Estimates, from a fitted model

For each compound: ML-estimated fundamental gap [eV]; ML-estimated volume per atom [Å³ per atom]; ML-estimated thermal conductivity [W m⁻¹ K⁻¹]
Gd0.1Ho0.9H3 2.41 9.60 4.22
Ag3HSe 0.99 16.76 1.05
Cs2Ga2Te5 1.40 38.9 0.67
SbHN2 2.65 13.08 10.6
ZnS0.7Se0.3 3.19 20.6 8.0
In0.6Ga1.4BP3O12 5.78 12.06 2.90
Gd2W0.8Mo3.2O15 3.45 14.91 1.89
F2Cd0.9Mn0.1 5.98 13.19 2.58
PPtO2 (R-3m) 2.60 14.01 9.5
Gd4GaVS9 1.67 21.2 1.04
ZrCr3(TeF3)2 1.93 17.75 1.97
EuCu2Te4Si 1.33 27.4 1.29
Na2AgSi3 1.16 22.5 1.73
Cu2N0.1O0.9 2.33 13.07 4.03
Sm0.02La1.98Pb2O7 2.35 14.80 2.08
Ba(AuO)2 2.83 18.96 1.36
Sr2LaTaO6 4.58 14.90 1.85
BaLiB5O9 5.64 10.94 2.44
Hf2AlAgS6 2.03 21.1 1.05
Na3MoIO4 4.11 18.96 1.50
Cd0.88Fe0.12S 2.33 23.7 2.68
EuGd2CoO5 2.05 13.37 2.55
Bi2Te1.94Hf0.06SeO10 (C2/c) 3.64 14.99 1.11
Te2As2O9 3.93 13.94 3.07